# Machine-learning estimates for real and hypothetical materials (not calculations)

| Formula | Space group | Method | ε″(633 nm) |
|---|---|---|---|
| BaY₉NiIr | #5 | ML-r2SCAN | 16.6 |
| Ti₅IrNi₄ | #123 | ML-r2SCAN | 12.1 |
| Mg₃Zn₃In₄Cu₈ | #227 | ML-r2SCAN | 29.8 |
| Mg₃Cu₇Zn₂ | #166 | ML-r2SCAN | 9.3 |
| La₃Pt₁₂Ga | #123 | ML-r2SCAN | 25.4 |
| Rh₂Ir | #139 | ML-r2SCAN | 36.5 |
| Sc₂Ni₂Rh₄V | #139 | ML-r2SCAN | 37.9 |
| Ti₄PdLa₅ | #225 | ML-r2SCAN | 23.3 |
| La₂Ru₂Cu | #71 | ML-r2SCAN | 25.4 |
| MgIr₅Au₆ | #71 | ML-r2SCAN | 26.3 |
| Ba₂AgZn | #38 | ML-r2SCAN | 8.3 |
| Ti3Ho4 | P63/m | ML-r2SCAN | 23.8 |